crystal & space group & functional & C44 [GPa] \\
\hline
Zn2RhMn & P4mm & ML-r2SCAN & 93.5 \\